Estimated by a model fitted to DFT

## monoclinic hafnium oxide (#14), Be–F defect pair (Be_{i}–F_{O})
ML-DFT-HSE06 results
binding energy (positive if they attract) (F_O(+1) + Be_i(0) → F_O–Be_i(+1)): 0.14 eV

## α-alumina, Se–Lu defect pair (Se_{O}–Lu_{Al})
surrogate DFT-HSE06 results
remark: shallow levels aren't counted
transition level below conduction band (+2/+1): 6.55 eV

## 3C-silicon carbide, Ru–vacancy pair moving on the C sublattice, q=-2
ML-predicted DFT-r2SCAN results
migration barrier: 4.65 eV

## diamond-cubic carbon, Ag hopping between interstitial positions, q=+1
ML-estimated DFT-r2SCAN results
migration barrier: 2.9 eV

## monoclinic zirconia, Fe–Y defect pair (Fe_{i}–Y_{Zr})
estimated DFT-HSE06 results
binding energy (positive if they attract) (between neutral defects): 3.63 eV

## c-indium oxide, Zr–Be defect pair (Zr_{In}–Be_{In})
estimated DFT-HSE06 results
binding energy (positive if they attract) (Be_In(0) + Zr_In(+1) → Be_In–Zr_In(+1)): 0.2 eV

## diamond cubic Si (Fd-3m), Au on Si's site next to Pd on Si's site
ML-DFT-HSE06 results
binding energy (positive if they attract) (between neutral defects): 1.51 eV

## alpha-quartz SiO2 (P3221), interstitial K next to interstitial Na
ML-predicted DFT-HSE06 results
binding energy (positive if they attract) (K_i(-1) + Na_i(+1) → K_i–Na_i(0)): 1.94 eV

## cubic yttrium oxide (#206), Co–F defect pair (Co_{i}–F_{O})
ML-predicted DFT-HSE06 results
binding energy (positive if they attract) (F_O(+1) + Co_i(+1) → F_O–Co_i(+2)): -0.19 eV

## ordered Hf0.5Zr0.5O2 (#7), Cr–Mg defect pair (Cr_{i}–Mg_{Hf}), chemically ordered alloy
ML-predicted DFT-HSE06 results
remark: shallow levels aren't counted
transition level above valence band (-3/-4): 5.54 eV

## gallium arsenide, Se–Cl defect pair (Se_{As}–Cl_{As})
surrogate DFT-HSE06 results
binding energy (positive if they attract) (Cl_As(0) + Se_As(+1) → Cl_As–Se_As(+1)): 0.31 eV

## monoclinic gallium oxide, Ga–Ge defect pair (Ga_{i}–Ge_{Ga})
ML-DFT-HSE06 results
binding energy (positive if they attract) (Ge_Ga(+1) + Ga_i(+3) → Ge_Ga–Ga_i(+4)): -1.07 eV

## gallium nitride, Li–H defect pair (Li_{i}–H_{i})
ML-estimated DFT-HSE06 results
remark: shallow levels aren't counted
transition level below conduction band (+2/0): 0.99 eV

## IGZO (#10), Ca–Ag defect pair (Ca_{Ga}–Ag_{In}), chemically ordered alloy
ML-DFT-HSE06 results
remark: shallow levels aren't counted
transition level above valence band (+1/0): 0.27 eV

## zircon-type hafnium silicate, Na–N defect pair (Na_{Si}–N_{O})
ML-predicted DFT-HSE06 results
binding energy (positive if they attract) (Fermi level at mid-gap): -0.65 eV